Machine-learning estimates, not calculations

In(101) deposited on LiAlO2(100)
functional: estimated r2SCAN+rVV10
remark: this method failed a lab check: a work of adhesion's change between two substrates
work of separation: 0.36 J/m²

CuAl(001) deposited on ZrAl3(001)
functional: estimated r2SCAN+rVV10
work of separation: 3.5 J/m²